A fitted model's guesses.

With ML-r²SCAN with HSE06 band edges, we obtain for a nitrogen dopant on a phosphorus site (NP) in BeSiAsP (space group I2_12_12_1) (in the growth limit that most favours this defect) (remark: further charges may be stable) a formation energy with Fermi level in mid gap of 2.19 eV.
With ML-r²SCAN with HSE06 band edges, we obtain for Al on Be's site in Be2Ge2AsP3 (space group C2) (in the growth that favours it most) (remark: further charges may be stable) a formation energy with Fermi level in mid gap of 0.46 eV.
Calculations on sulfur in an interstitial position (S_i) in ZnBeGe2N4 (space group I-4) with an ML model of the study of a defect (r²SCAN, against HSE06's band edges) (remark: further charges may be stable) yield a defect's formation energy in mid-gap, under the growth that favours it of 6.84 eV.
Calculations on a cobalt dopant on a zinc site (CoZn) in Zn4O3Se (space group P-43m) (in the growth limit that most favours this defect) with ML-r²SCAN+rVV10 with HSE06 band edges (remark: further charges may be stable) yield a formation energy with Fermi level in mid gap of 0.15 eV.
Calculations on a native lanthanum interstitial (La_i) in LaPSe3Te (space group Pbcn) (in the growth limit that most favours this defect) with ML-r²SCAN+rVV10 with HSE06 band edges (remark: further charges may be stable) yield a formation energy with Fermi level in mid gap of 3.19 eV.
With ML-r²SCAN with HSE06 band edges, we obtain for a missing aluminum atom (VAl) in Al2Bi2SrO7 (space group R32) (in the growth limit that most favours this defect) (remark: further charges may be stable) a formation energy with Fermi level in mid gap of 3.85 eV.
With ML-r²SCAN with HSE06 band edges, we obtain for interstitial Sn in Rb8SnO6 (space group P63cm) (in the growth that favours it most) (remark: further charges may be stable) a formation energy with Fermi level in mid gap of 1.96 eV.
Calculations on a missing fluorine atom (VF) in lanthanum fluoride (space group P6_3/m) (in the growth limit that most favours this defect) with ML-r²SCAN with HSE06 band edges (remark: further charges may be stable) yield a formation energy with Fermi level in mid gap of -1.73 eV.
Calculations on a nitrogen dopant on an oxygen site (NO) in WSrBa2O6 (space group C2/m) (in the growth limit that most favours this defect) with ML-r²SCAN with HSE06 band edges (remark: further charges may be stable) yield a formation energy with Fermi level in mid gap of 1.66 eV.
Calculations on hydrogen in an interstitial position (H_i) in Bi3SbO7 (space group P-1) (in the growth limit that most favours this defect) with ML-r²SCAN with HSE06 band edges (remark: further charges may be stable) yield a formation energy with Fermi level in mid gap of 0.34 eV.
Calculations on hydrogen in an interstitial position (H_i) in SnCa4S5 (space group C2/m) with an ML model of the study of a defect (r²SCAN, against HSE06's band edges) (remark: further charges may be stable) yield a defect's formation energy in mid-gap, under the growth that favours it of 1.75 eV.
With ML-r²SCAN with HSE06 band edges, we obtain for N on S's site in HgBeS2 (space group Pna21) (in the growth that favours it most) (remark: further charges may be stable) a formation energy with Fermi level in mid gap of 2.72 eV.